Surrogate-model predictions for real and hypothetical materials.

[ML-HSE06] ordered ZnSe0.2S0.8 (I-4m2), vacancy on the S sublattice (remark: further charges may be stable): transition level above valence band (0/-1) = 2.7 eV
[ML-r2SCAN+rVV10] TaI3 (C2/m): shear modulus = 10 GPa
[ML-r²SCAN] SrZn3Ga2 (C2/m): bulk modulus = 61 GPa
[ML-r2SCAN+rVV10] InAsS3 (Pnma), (010) face, from the bulk band edges: ionization energy = 6.2 eV
[ML-r²SCAN] Ba3TiNi3O8 (P312): predicted band gap = 1.5 eV
[ML-HSE06 + spin-orbit coupling] interface of InP0.75As0.25 with MgSe0.875S0.125 (substrate: GaSb(110)) (remark: this method failed a lab check): electron barrier from the first layer into the second = 1.0 eV
[ML-r²SCAN] Cu0.38Zr0.33Nb0.29 glass (remark: a learned potential made the glass): formation energy = 0.1 eV/atom
[ML-r²SCAN] HfTiIr2Sb2 (Pm), (001) face, from the bulk band edges: ionization energy = 4.3 eV
[ML-r²SCAN] Mo5Co3Ge2 (Cmcm): formation energy = 0.0 eV per atom
[ML-r²SCAN] MnRh5Se8 (F-43m): shear modulus = 32 GPa
[ML-r²SCAN] Ba2CuO3 (Immm): mean linear thermal expansion at 300 K = 13 ppm/K
[ML-r²SCAN] TmIn4Pd9Pt6 (I4/mmm): plasma frequency = 3.9 eV
[ML-r2SCAN+U] LiTiO(PO4) (Pnma): shear modulus = 63 GPa
[an ML model of a dielectric-dependent hybrid + spin-orbit coupling] interface of BiAlO3 with AgNb0.5Ta0.5O3 (substrate: NdAlO3(001)) (remark: this method failed a lab check): hole barrier from the first layer into the second = -0.1 eV
[ML-r²SCAN] ScCu6Ga6 (Immm): formation energy = -0.3 eV per atom
[ML-r²SCAN] Zr6Pd2O (P21/c), (100) face: work function = 3.4 eV
[ML-r²SCAN] amorphous In0.44Zn0.34W0.13Ga0.09O1.53 (remark: a learned potential made the glass): static dielectric constant = 16
[ML-r²SCAN] ferrous pseudobrookite (FeTi2O5), calculated at 300 K: isotopically pure lattice thermal conductivity = 7 W/(m K)
[ML-r2SCAN with HSE06's shift] amorphous K0.67Zr0.15Ti0.11Si0.07O0.99 (remark: a learned potential made the glass; this method failed a lab check): predicted Tauc gap = 4.5 eV
[ML-r2SCAN+rVV10] rhombohedral Sb(01-15)/rhombohedral LiPb(10-11) interface (remark: this method failed a lab check): work of separation = 0.8 J/m²
[ML-r2SCAN+D4] Mn2RhS4 (P4122), (001) face: surface energy = 0.8 J/m²
[ML-r²SCAN] TiTcRhGe (F-43m): electron effective mass = 0.7 electron masses
[ML-HSE06] Cs2KNb3B2O12 (C2/c): electronic permittivity = 3.5
[ML-r2SCAN+rVV10] Sn2O3F2 (Cmmm): predicted band gap = 1.9 eV
[ML-r²SCAN] amorphous Al0.36Hf0.36Lu0.28O1.68 (remark: a learned potential made the glass): static dielectric constant = 14
[ML-r²SCAN] CaLaMgRuO6 (I-4): hole mass = 4 m_e
[ML-r²SCAN] YbAl7Zn5Pt2Au4 (P-42m): formation energy = -0.6 eV per atom
[ML-PBEsol+U] BaMgF4 (Cmc21): static dielectric constant = 11
[ML-HSE06] BaGeSe3 (Cmce), Ge self-interstitial (remark: further charges may be stable): transition level above valence band (+1/0) = 1.1 eV
[ML-r²SCAN] Ca2Ga2P3 (C2/m), temperature: 300: mean lattice thermal conductivity with one isotope of each element at 300 K by the Boltzmann equation in r2SCAN = 4 W/(m K)
[ML-r²SCAN] Sc (P6/mmm), Mn as a dilute alloying solute: heat of solution from its element = 0.2 eV
[ML-r2SCAN with HSE06 band edges] CuInW2O8 (C2/c), F-for-O substitution (remark: further charges may be stable): transition level above valence band (+1/0) = 1.1 eV